Fe$_{3}$Pt/In$_{2}$AsP (001) Schottky junction | ML-r²SCAN | interface energy: 1.40 J/m²
Er$_{5}$Ga$_{3}$/c-BN (110) Schottky junction | ML-r²SCAN | interface energy: 2.32 J/m²